Q: What does ML-r2SCAN+rVV10 give for amorphous S55Hf35Zr10 oxide (remark: a learned potential made the glass)?
A: The tensile modulus is 65 GPa.

Q: What does ML-RPBE give for LiPtTe (100) (P213, no. 198)?
A: The RPBE E_ad(OH) is 0.00 eV.

Q: What does ML-r2SCAN+rVV10 with HSE06 band edges give for R-3m CdCN2(01-12) on Fd-3m Si(110)?
A: The valence-band offset (CdCN2 minus Si) is -1.54 eV.

Task: estimate the ML-r²SCAN result for Ti5Os4 (R-3).
Answer: bulk modulus B 239 GPa

Q: What does ML-r²SCAN give for CaGa3Ag4 (P4/mmm, no. 123)?
A: The bulk modulus B is 72 GPa.

Task: estimate the ML-r²SCAN result for a SbHf/amorphous Al2O3 gate stack (remark: a learned potential made the glass).
Answer: rigid work of separation 0.93 J m-2

Task: estimate the ML-r²SCAN result for a-Zr2Si65B33 (at.%) (remark: a learned potential made the glass; the modulus is about 15% above a fully relaxed glass's).
Answer: tensile modulus 111 GPa

Q: What does ML-r²SCAN give for BaLaGa8CoPd (Pmma, no. 51)?
A: The modulus of rigidity is 43.5 GPa.

Q: What does ML-r²SCAN give for Er5Si3 on Si(111), with segregated F?
A: The specific interface energy γ_i is -1.16 J m-2.

Q: What does ML-r²SCAN give for DyNi2Pt2 (I4/mmm, no. 139)?
A: The ρ(300 K) is 16.1 micro-ohm cm.

Q: What does ML-r²SCAN give for a dilute Sr solute in P (P63/mmc)?
A: The dissolution energy from the elemental solute is 0.05 eV.

Task: estimate the ML-r2SCAN+rVV10 result for Na4AgBr5 (P2, no. 3).
Answer: m_e* 0.37 m₀

Task: estimate the ML-RPBE result for scandium phosphide (111) (Fm-3m, no. 225).
Answer: ΔE_H (RPBE) -0.17 eV

Q: What does ML-r2SCAN+rVV10 give for the monoclinic AlGa3N4(010) [wurtzite (11-20)]/orthorhombic Rb2PtS2(001) interface (remark: this method failed a lab check)?
A: The ideal work of separation is 0.47 J m-2.

Task: estimate the ML model of a dielectric-dependent hybrid + SOC result for the β-(Al0.75Ga0.25)2O3–β-AlGaO3 heterointerface (substrate: β-Al0.25In0.25Ga1.5O3(010)) (remark: this method failed a lab check).
Answer: conduction-band offset (β-AlGaO3 minus β-Al1.5Ga0.5O3) -0.38 eV

Task: estimate the ML-r2SCAN+rVV10 with HSE06 band edges result for the Ni(100)/1L HfS2 contact (remark: this method failed a lab check).
Answer: Schottky barrier height for electrons 0.43 eV

Q: What does ML-r2SCAN with HSE06 band edges give for holmium at the nitrogen position in Ca4Sn3GeN8 (I-42d, no. 122) (remark: further charges may be stable; 4f levels left out)?
A: The charge-state transition level (0/+) referenced to the VBM is 2.02 eV.

Task: estimate the ML-r²SCAN result for Pd8Ga2Te (Immm).
Answer: modulus of rigidity 39.4 GPa

Task: estimate the ML-r2SCAN+rVV10 with HSE06 band edges result for chalcopyrite MgGeP2(100) on cubic CaO(100).
Answer: valence-band offset (MgGeP2 minus CaO) 2.04 eV

Task: estimate the ML-r²SCAN result for fluorite-type rhodium dihydride (111).
Answer: E_surf 0.68 J m-2

Q: What does ML-r2SCAN+rVV10 give for AgIn3P2Se2 (P-4m2, no. 115) (remark: without LO-TO splitting)?
A: The ω_max(Γ) is 322 cm^-1.

Task: estimate the ML-r2SCAN+rVV10 with HSE06 band edges result for the V(110)/1L ZrS2 contact (remark: this method failed a lab check).
Answer: Schottky barrier height for electrons 0.66 eV

Task: estimate the ML-r2SCAN+rVV10 result for amorphous Ge72Sc28 oxynitride with 25% N (remark: a learned potential made the glass).
Answer: density 4.37 g/cm³

Task: estimate the ML-r2SCAN with HSE06 band edges result for ZrNi2Ga on Ga2AsSb(110) (remark: this method failed a lab check).
Answer: Schottky barrier height for electrons -0.02 eV

Task: estimate the ML-r2SCAN+rVV10 result for the hexagonal CuAlO2(11-20)/tetragonal CdAs2(110) interface (remark: this method failed a lab check).
Answer: ideal work of separation 0.81 J m-2

Q: What does ML-r²SCAN give for CaSnO2(OH)2 (401) (C2/m, no. 12)?
A: The valence band maximum below the vacuum level is 6.13 eV.

Q: What does ML-r2SCAN+rVV10 with HSE06 band edges give for Ag(001)/LiF(110)?
A: The Schottky barrier height for electrons is 5.96 eV.

Task: estimate the ML-r2SCAN+rVV10 with HSE06 band edges result for tetragonal TiAl3(112) on an orthorhombic AlGaN2(100) [wurtzite (11-20)] substrate (remark: this method failed a lab check).
Answer: Schottky barrier height for electrons 1.67 eV

Task: estimate the ML-r²SCAN result for ordered Hf0.25Zr0.75Sb (10-11) (R3, no. 146).
Answer: E_surf 1.14 J m-2

Task: estimate the ML-r2SCAN+rVV10 with HSE06 band edges result for monolayer Bi2Se3 on Pd(111) (remark: this method failed a lab check).
Answer: Schottky barrier height for electrons -0.49 eV

Task: estimate the ML model of a dielectric-dependent hybrid + SOC result for the β-(Al0.375Ga0.625)2O3–β-Al1.5In0.25Ga0.25O3 heterointerface (substrate: β-Al0.25Ga1.75O3(010)) (remark: this method failed a lab check).
Answer: conduction-band offset (β-Al1.5In0.25Ga0.25O3 minus β-Al0.75Ga1.25O3) 0.18 eV

Q: What does ML-r2SCAN+rVV10 give for ordered BaTe0.5Se0.5 (Pmmn, no. 59)?
A: The hole effective mass is 0.72 m₀.